Calculated results with some random noise added

Crystal, Symmetry, Case, Theory, Remark, Result
monoclinic ZrO2, -, one Hf atom in place of a host Zr atom with substitutional Ca on the Zr site as its nearest neighbour, approximate HSE06, the host may rearrange around Ca_Zr–Hf_Zr(0); the host may rearrange around Ca_Zr(0), neutral complex dissociation energy 0.16 eV
alpha-GaN, -, Cd_Ga-Sc_Ga complex, approximate HSE06, -, E_B (neutral) -0.22 eV
ZB InP, -, Mg_In-Si_In pair, approximate HSE06, -, association energy for Mg_In(-1) + Si_In(+1) → Mg_In–Si_In(0) 0.63 eV
diamond-cubic Ge, Fd-3m, one Ga atom in place of a host Ge atom next to one Al atom in place of a host Ge atom, approximate HSE06, Al_Ge–Ga_Ge(-1) may not be converged, "energy lowering upon pairing, Al_Ge(-1) + Ga_Ge(-1) + h⁺ → Al_Ge–Ga_Ge(-1) -0.22 eV"